These calculated values have been blurred a little, so none is exact.

Within approximate HSE06 hybrid DFT, the binding energy (positive if they attract) (Fermi level at the valence band's top) for substitutional Sc on the Si site complexed with a Si monovacancy in 4H-carborundum (remark: Sc_Si–v_Si(0) can rearrange into a lower defect; the host may rearrange around Sc_Si–v_Si(0); Sc_Si–v_Si can rearrange into a lower defect; v_Si can rearrange into a lower defect) comes to 1.1 eV.
For reference, the approximate HSE06 hybrid DFT top of the highest hop in which the guest moves for the Ta–vacancy pair moving on the Hf sublattice in monoclinic hafnium dioxide (P21/c, monoclinic, q=-3) is about 3.70 eV.
For Sr on La's site next to Zr on La's site in hexagonal La2O3 (P-3m1) (remark: a level of Zr_La(0) may be missing), we find the approximate HSE06 hybrid DFT binding energy (positive if they attract) (between neutral defects) to be about 4.18 eV.
Going by approximate HSE06 hybrid DFT, the binding energy (positive if they attract) (between neutral defects) for substitutional Ta on the Zr site complexed with H in an interstitial position in m-zirconium oxide should be about 1.83 eV.
We report the approximate r2SCAN meta-GGA vacancy formation energy for the Cr–vacancy pair moving on the W sublattice in bcc wolfram (Im-3m, cubic) (remark: The final single points moved r2SCAN's barrier by +0.25 eV, so it depends on the k-points, or on which electronic state a run finds) as about 4.0 eV.
For substitutional Ge on the Zr site complexed with an O self-interstitial in monoclinic zirconium oxide, the metastable transition level above valence band (0/-1) at the approximate r2SCAN meta-GGA level of theory is about 2.41 eV.
The entry for substitutional Si on the In site complexed with substitutional Zr on the In site in bixbyite indium sesquioxide records the approximate HSE06 hybrid DFT binding energy (positive if they attract) (Si_In(+1) + Zr_In(+1) → Si_In–Zr_In(+2)) as -0.52 eV.
Going by approximate HSE06 hybrid DFT, the binding energy (positive if they attract) (between neutral defects) for substitutional Cl on the Se site complexed with H in an interstitial position in sphalerite zinc(II) selenide should be 2.5 eV.
For reference, the approximate r2SCAN meta-GGA lowest energy found relative to the nearest pair (charge -1, 3.84 Å apart) for substitutional C on the O site complexed with substitutional Ta on the Hf site in monoclinic hafnium dioxide (P21/c, monoclinic) is 0.78 eV.
For ML MoS2/Td-WTe2, the unrelaxed work of separation expected from approximate r2SCAN+rVV10 is 0.04 J/m².
What does approximate HSE06 hybrid DFT give for the transition level above valence band (0/-1) of Sc on Al's site next to a vacancy of Al in wurtzite AlN (P63mc) (remark: Sc_Al–v_Al can rearrange into a lower defect)? about 1.87 eV.
Evaluating the migration barrier (in all three dimensions) for Zn_{i} migration in zinc-blende cadmium(II) telluride (F-43m, cubic, q=+2) with approximate HSE06 hybrid DFT gives about 0.28 eV.
